| crystal | symmetry | case | method | remark | result |
|---|---|---|---|---|---|
| BaAl₂As | Cm, #8 | - | ML-r2SCAN+rVV10 | - | plasma frequency 2.09 eV |
| YNi₂Au₃(0 1 0) | Pc, #7 | - | ML-r²SCAN | - | surface energy 1.32 J/m² |
| P63/mmc Co(0001) on P42/mnm ZnF2(100) | - | - | ML-r2SCAN+rVV10 | this method failed a lab check | work of separation 0.87 J/m² |
| Bi(0001)–cubic perovskite-structured KTaO₃(110) interface | - | - | ML-r2SCAN+rVV10 with HSE06 band edges | - | electron barrier -0.24 eV |
| Tl₂AsO₂ | I4/mmm, #139 | - | ML-r²SCAN | - | plasma frequency 3.20 eV |
| Mg2SiO4 | P1 | - | ML-r²SCAN | - | mean lattice thermal conductivity with one isotope of each element at 300 K by the Boltzmann equation in r2SCAN 6.1 W/(m K) |
| Li₂YNb₅O₁₅ | Cmmm, #65 | - | ML-HSE | - | electronic permittivity 4.93 |
| amorphous Nb74Hf18Si8 oxide | - | - | ML-r2SCAN with HSE06's shift | a learned potential made the glass; this method failed a lab check | estimated Tauc gap 4.26 eV |
| CuZn2F6 | P-31m | (11-20) surface, from the bulk band edges | ML-r²SCAN | - | ionization potential 7.67 eV |
| Ta₂MoO₆ | P4₂/mnm, #136 | - | ML-r2SCAN+U | - | formation energy -2.77 eV per atom |
| Cr₃Si₄O₁₂ | P1, #1 | - | ML-r2SCAN+U | without LO-TO splitting | highest zone-center phonon frequency 1150 cm⁻¹ |
| Al0.4375Ga0.5625As/Al0.375Ga0.625As on GaAs(001) | - | - | ML-HSE06 with spin–orbit coupling | this method failed a lab check | electron barrier from the first layer into the second -0.06 eV |